Approximate values from a learned model (not first-principles results)

1. TlLiKCl5 in C2/c: ML-r²SCAN+U+rVV10 shifted to the HSE06 gap Δn at 589 nm 0.034
2. KDySe2 in R-3m: ML-r²SCAN+rVV10 and r²SCAN average LO phonon energy 25.8 meV